Surrogate-model predictions

Formula & Symmetry & Case & Functional & Remark & Result \\
\hline
h-BN & - & Cd on the B sublattice next to an extra F atom between lattice sites & ML-HSE06 & shallow levels aren't counted & 0/-1 thermodynamic level (from VBM) 1.89 eV \\
alpha-quartz SiO2 & P3221 & extra, interstitial sodium atom beside scandium at a silicon site & ML-predicted HSE06 & - & binding energy of the complex formed via Sc_Si(-1) + Na_i(+1) → Sc_Si–Na_i(0) 1.32 eV \\
monoclinic ZrO2 & - & 1NN complex of Ca at a site normally held by Zr with one In atom in place of a host Zr atom & ML-estimated HSE06 & shallow levels aren't counted & energy of the -1/-3 transition above the valence band top 1.67 eV \\
monoclinic HfO2 & - & Mg_Hf-Si_O pair & estimated HSE06 & shallow levels aren't counted & E_C − ε(-2/-3) 1.59 eV \\
GeO2 & P42/mnm & interstitial Sb atom carrying total charge -1, rutile & ML-HSE06 & - & migration enthalpy 1.11 eV \\
cassiterite (SnO2) & - & first-neighbour pair formed by F at a site normally held by O and a single Si atom replacing Sn & estimated HSE06 & - & binding energy for E_F pinned at the conduction band's bottom 0.43 eV \\
HfZrO4 & Pc & Al on Hf's site next to Mn on Hf's site, an ordered alloy & ML-HSE06 & shallow levels aren't counted & -3/-4 thermodynamic level (from VBM) 4.88 eV \\
c-Si & - & N on Si's site next to interstitial Si & estimated HSE06 & - & Fermi-level-dependent binding energy at mid-gap 3.46 eV \\
AlN & P63mc & I migration by the vacancy mechanism, wurtzite, on N's site, paired with a vacancy of N, charge +3 & ML-r2SCAN & - & kinetic barrier to long-range diffusion 4.53 eV \\
HfSiO4 & I41/amd & Bi in interstitial configuration in charge state +1, zircon-type & estimated r2SCAN & - & kinetic barrier to long-range diffusion 0.48 eV \\
GaN (gallium nitride) & - & Te substitutional on N adjacent to interstitial vanadium & ML-estimated DFT-HSE06 & - & binding energy of the complex (neutral pair from neutral constituents, isolated defects minus complex) 0.47 eV \\
zinc-blende CdTe & - & interstitial Pd atoms [+2] & surrogate r2SCAN & - & long-range migration barrier 0.55 eV \\
zinc-blende GaAs & - & substitutional calcium on the gallium sublattice next to interstitial chlorine & ML-predicted HSE06 & - & binding energy for Ca_Ga(-1) + Cl_i(+1) → Ca_Ga–Cl_i(0) 0.74 eV \\
InP & - & Ni(i) in the 0 charge state, zinc-blende & ML-predicted r2SCAN & - & migration barrier 0.76 eV \\
α-Al2O3 & - & C on Al's site next to Sb on Al's site & ML-estimated HSE06 & - & pair binding energy (C_Al(-3) + Sb_Al(0) → C_Al–Sb_Al(-3)) 2.59 eV \\
4H-SiC & P63mc & chlorine in place of one carbon atom paired with scandium substituting for silicon & ML-HSE06 & - & fixed-charge binding energy (q = +2) 2.28 eV \\
wurtzite ZnO & P63mc & nearest-neighbour pair of a single S atom replacing O and Al substituting for Zn & surrogate HSE06 & - & energy gain upon Al_Zn(+1) + S_O(0) → Al_Zn–S_O(+1) -0.33 eV \\
TiO2 & - & vacancy-mediated As_O (V_O partner) in charge state +1, anatase & ML-estimated r2SCAN & - & kinetic barrier to long-range diffusion 2.22 eV \\
IGZO (InGaZnO$_{4}$) & P2/m & vacant Ga site paired with a vanadium interstitial defect, alloy in an ordered configuration & estimated HSE06 & - & association energy for neutral defects (positive means attraction) 7.4 eV \\
WS2 & P63/mmc & +2 state of Ca interstitial, bulk 2H & surrogate r2SCAN & - & migration barrier 1.4 eV \\
bixbyite In2O3 & - & Na-on-In substitution next to P substituting for O & surrogate HSE06 & shallow levels aren't counted & transition level above valence band (+3/+1) 1.86 eV \\
monoclinic Ga2O3 & - & complex of Cu substituting for Ga and Mg substituting for Ga & ML-HSE06 & - & neutral complex dissociation energy 0.48 eV \\
ZnSe & F-43m & Br(i) in charge state -1, zinc-blende & ML-estimated r2SCAN & - & long-range migration barrier 0.76 eV \\
zircon (ZrSiO4) & - & C_O-F_i complex & ML-predicted HSE06 & - & binding energy (positive if they attract) (C_O(+6) + F_i(-1) → C_O–F_i(+5)) 3.71 eV \\
molybdenite (MoS2) & P63/mmc & Re at a Mo site paired with a F interstitial & estimated HSE06 & - & binding energy (positive if they attract) (Re_Mo(0) + F_i(-1) → Re_Mo–F_i(-1)) -0.02 eV \\
beta-Si3N4 & P63/m & complex of Al on the Si site and Te substituting for N & estimated HSE06 & shallow levels aren't counted & transition level above valence band (+2/+1) 0.56 eV \\
bixbyite Sc2O3 & - & 1NN complex of C substituting for O with the Te_O substitutional defect & ML-predicted HSE06 & shallow levels aren't counted & transition level below conduction band (0/-2) 1.66 eV \\
diamond & - & nearest-neighbor pair of a Li_i interstitial and substitutional Li on the C sublattice & surrogate HSE06 & shallow levels aren't counted & 0/-1 charge-state transition energy above the VBM 2.11 eV \\
wurtzite BeO & P63mc & vacancy on the O site beside a Sb_Be substitution & estimated HSE06 & - & binding energy for all-neutral constituents 3.96 eV \\